Machine-learning estimates, not calculations

| formula | symmetry | case | functional | result |
|---|---|---|---|---|
| HfZrO4 | Pc, monoclinic | Ag-Si pair (Ag_Hf–Si_Hf), an ordered alloy | surrogate HSE | binding energy (positive if they attract) (Fermi level at mid-gap) 0.79 eV |
| Si | - | C-Mn pair (C_Si–Mn_i) | ML-predicted HSE | binding energy (positive if they attract) (C_Si(0) + Mn_i(+1) → C_Si–Mn_i(+1)) 0.07 eV |
| α-SnO | - | Ti-Cl pair (Ti_Sn–Cl_i) | ML-predicted HSE | binding energy (positive if they attract) (Ti_Sn(0) + Cl_i(-1) → Ti_Sn–Cl_i(-1)) 0.36 eV |
| alpha-quartz SiO2 | P3221 | vacancy of O next to interstitial Na | ML-predicted HSE | binding energy (positive if they attract) (v_O(0) + Na_i(0) → v_O–Na_i(0)) 1.35 eV |
| zinc-blende ZnS | F-43m | O on S's site next to interstitial C | ML-predicted HSE | binding energy (positive if they attract) (Fermi level at the conduction band's bottom) 0.92 eV |
| AlN | - | Y-O pair (Y_Al–O_i) | ML-estimated HSE | binding energy (positive if they attract) (Y_Al(0) + O_i(+1) → Y_Al–O_i(+1)) 0.58 eV |
| 4H-SiC | P63mc, hexagonal | In-Li pair (In_Si–Li_i) | ML-predicted HSE | binding energy (positive if they attract) (Fermi level at the conduction band's bottom) 0.7 eV |
| InP | - | Al-Ti pair (Al_In–Ti_In) | estimated HSE | binding energy (positive if they attract) (between neutral defects) -0.03 eV |
| wurtzite BeO | P63mc | Mo on Be's site next to P on Be's site | ML-estimated HSE | binding energy (positive if they attract) (between neutral defects) 1.61 eV |
| Ge | - | S-O pair (S_Ge–O_i) | ML-predicted HSE | binding energy (positive if they attract) (S_Ge(+2) + O_i(0) → S_Ge–O_i(+2)) 0.46 eV |
| rhombohedral LaAlO3 | R-3c, rhombohedral | Be-Mg pair (Be_La–Mg_La) | ML-HSE | binding energy (positive if they attract) (Be_La(-3) + Mg_La(-1) → Be_La–Mg_La(-4)) -0.09 eV |
| CuAu-I ordered InGaAs2 | P-4m2 | Mg on Ga's site next to interstitial H, an ordered alloy | ML-predicted HSE | binding energy (positive if they attract) (Fermi level at the conduction band's bottom) 0.56 eV |
| rutile GeO2 | P42/mnm, tetragonal | F-Mg pair (F_O–Mg_Ge) | ML-HSE | binding energy (positive if they attract) (Fermi level at the valence band's top) 0.71 eV |
| θ-Al2O3 | C2/m, monoclinic | Si-Te pair (Si_Al–Te_O) | estimated HSE | binding energy (positive if they attract) (Si_Al(-1) + Te_O(0) → Si_Al–Te_O(-1)) 1.21 eV |
| h-BN | P63/mmc | Hf on B's site next to Sn on B's site | surrogate HSE | binding energy (positive if they attract) (between neutral defects) 2.27 eV |
| cassiterite (SnO2) | - | In-Ni pair (In_Sn–Ni_i) | surrogate HSE | binding energy (positive if they attract) (between neutral defects) 2.81 eV |
| hexagonal La2O3 | - | Ga-Be pair (Ga_La–Be_i) | ML-predicted HSE | binding energy (positive if they attract) (Ga_La(-2) + Be_i(0) → Ga_La–Be_i(-2)) 0.69 eV |
| GaN | - | Cd-C pair (Cd_Ga–C_i) | surrogate HSE | binding energy (positive if they attract) (between neutral defects) 2.44 eV |
| bixbyite In2O3 | Ia-3 | C on O's site next to interstitial Fe | surrogate HSE | binding energy (positive if they attract) (Fermi level at mid-gap) -1.68 eV |
| zircon-type ZrSiO4 | - | La-W pair (La_Zr–W_Zr) | ML-predicted HSE | binding energy (positive if they attract) (Fermi level at the valence band's top) 0.07 eV |
| β-Si3N4 | P63/m, hexagonal | Ga-Si pair (Ga_Si–Si_N) | ML-predicted HSE | binding energy (positive if they attract) (Ga_Si(0) + Si_N(+2) + 2 h⁺ → Ga_Si–Si_N(+4)) 4.04 eV |
| cubic Sc2O3 | Ia-3 | Ga on Sc's site next to Si on Sc's site | ML-HSE | binding energy (positive if they attract) (Ga_Sc(+1) + Si_Sc(+1) → Ga_Sc–Si_Sc(+2)) 0.33 eV |
| ZnTe | F-43m | La on Zn's site next to Mg on Zn's site | estimated HSE | binding energy (positive if they attract) (between neutral defects) 0.07 eV |
| 2H-MoS2 | P63/mmc | Zn on Mo's site next to Zn on Mo's site | ML-predicted HSE | binding energy (positive if they attract) (Fermi level at the conduction band's bottom) -1.3 eV |